RaBe2N2 (space group I4/mcm) was studied in ML-r2SCAN + SOC, where its valence spin splitting coefficient α equals 0.0000 eV Å. Within ML-r2SCAN + SOC, InNaSiSe₂S (space group C2/m, no. 12) is found to have a valence spin splitting coefficient α of 0.0000 eV Å.